ML estimates for possibly hypothetical materials (not simulated directly):

* amorphous Al₁₆.₂Bi₁₅.₅W₅.₂O₆₃.₁: ML-r2SCAN+rVV10 (remark: a learned potential made the glass) density 6.44 g/cm³
* amorphous Zr68Ta32: ML-r2SCAN meta-GGA (remark: a learned potential made the glass) density 9.18 g/cm³
* amorphous Ti₃Sb: ML-r2SCAN+rVV10 (remark: a learned potential made the glass) density 5.31 g/cm³
* amorphous Ta₂₆.₂₄Al₂.₀₄Nb₀.₈₇O₇₀.₈₅: ML-r2SCAN+rVV10 (remark: a learned potential made the glass) density 7.14 g/cm³
* amorphous W₁₅.₅Te₈.₂Ge₄.₅O₇₁.₈: ML-r2SCAN+rVV10 (remark: a learned potential made the glass) density 5.56 g/cm³
* amorphous tungsten-nickel-tellurium-selenium (40 at.% W, 35 at.% Ni, 9 at.% Te and 16 at.% Se): ML-r2SCAN+rVV10 (remark: a learned potential made the glass) density 11.93 g/cm³
* amorphous Hf66Ti23Ni7Si4 oxynitride with 48% N: ML-r2SCAN+rVV10 (remark: a learned potential made the glass) density 8.40 g/cm³
* amorphous Ga71Al29: ML-r2SCAN meta-GGA (remark: a learned potential made the glass) density 5.28 g/cm³
* amorphous Bi₂₆.₈Ti₁₁O₆₂.₂: ML-r2SCAN+rVV10 (remark: a learned potential made the glass) density 7.59 g/cm³
* amorphous gallium-antimony-tellurium-selenium (17 at.% Ga, 38 at.% Sb, 39 at.% Te and 6 at.% Se): ML-r2SCAN+rVV10 (remark: a learned potential made the glass) density 5.68 g/cm³
* amorphous Ge₃₀.₂Al₃.₇O₆₆: ML-r2SCAN+rVV10 (remark: a learned potential made the glass) density 3.56 g/cm³
* amorphous germanium-tellurium-selenium-sulfur (19 at.% Ge, 17 at.% Te, 37 at.% Se and 27 at.% S): ML-r2SCAN+rVV10 (remark: a learned potential made the glass) density 3.98 g/cm³
* amorphous Ni71Cu12B13Al4: ML-r2SCAN meta-GGA (remark: a learned potential made the glass) density 8.41 g/cm³
* amorphous Sn74Ga22Zn4 oxide: ML-r2SCAN+rVV10 (remark: a learned potential made the glass) density 6.35 g/cm³
* amorphous antimony-tellurium-selenium (11 at.% Sb, 75 at.% Te and 14 at.% Se): ML-r2SCAN+rVV10 (remark: a learned potential made the glass) density 5.67 g/cm³
* amorphous tungsten-gallium-selenium (28 at.% W, 21 at.% Ga and 51 at.% Se): ML-r2SCAN+rVV10 (remark: a learned potential made the glass) density 7.63 g/cm³